Estimates, from a fitted model

Columns: ML-estimated coefficient of thermal conductivity [W/(cm K)]; ML-estimated characteristic Debye temperature [kelvin]; ML-estimated formation enthalpy [eV/atom]; ML-estimated temperature of fusion [kelvins]
Ca₂FeO₃ (calcium iron oxide) (space group Immm, no. 71) | 0.0438, 502, -2.66, 2000
TaCuO₀.₀₁S₂.₉₉ | 0.0174, 244, -0.88, 1300
Si₂.₅Ge₀.₅NiP₄ | 0.076, 528, -0.31, 1300
KCl₀.₈₆I₀.₁₄ | 0.0294, 203, -2.18, 990
SrSe₃ (strontium selenide) | 0.0116, 215, -1.15, 1100
Ga₄Se₃ (gallium selenide) | 0.0158, 254, -0.59, 960
As7Co12La2 | 0.0207, 371, -0.49, 1500
Sr5Ca4Sb4TeO5 | 0.0191, 260, -2.17, 1700
OI | 0.0223, 148, -0.22, 460
Nb₄SiS₄ | 0.0345, 374, -1.10, 1900
Tl₄SnSe₄ (thallium tin selenide) | 0.00281, 114, -0.41, 720
BaZn4S5 | 0.0139, 305, -1.30, 1600
ErIn₂Ag₃Te₆ (erbium indium silver telluride) | 0.00479, 163, -0.52, 1100
AlBa₃HS₄ | 0.0116, 248, -1.90, 1600
Sm₃Al₅O₁₂ (samarium aluminum oxide) | 0.083, 638, -3.65, 2200
ZnSnPSb₀.₈As₀.₂ | 0.0224, 282, -0.20, 940
Yb₂Ag₄As₃ (ytterbium silver arsenide) | 0.061, 190, -0.57, 1300
Ag₀.₉Mg₀.₁ intermetallic | 2.35, 223, -0.06, 1200
In0.23Ga0.77P | 0.200, 401, -0.48, 1500
ErPdSb (erbium palladium antimonide) | 0.0268, 268, -1.19, 1800
LaAsSe2O | 0.0145, 219, -1.74, 1200
FeH₅GeNBr₂O₂ | 0.0110, 252, -0.83, 590
Se₀.₉₅Cl₀.₀₅ | 0.0094, 152, 0.01, 480
RbCoSe₂ (rubidium cobalt selenide) (space group C2/c, no. 15) | 0.0195, 181, -0.74, 1100